* Bi3AuO6 [P-1]: ML-r2SCAN meta-GGA G-modulus 27 GPa
* NdAlO$_3$ (01$\bar{1}$2) deposited on Ta$_3$N$_5$ (110): ML-r2SCAN+rVV10 (remark: this method failed a lab check) interfacial work of separation 2.2 J/m^2
* scandium iridium oxide Sc$_3$IrO$_7$ [C222$_1$, No. 20]: ML-r2SCAN meta-GGA ε$_∞$ (r2SCAN) 7.0
* intermetallic La$_2$Th$_6$Ni$_4$Ag [P2$_1$/c, No. 14]: ML-r2SCAN+rVV10 predicted E$_{gap}$ 0.0 eV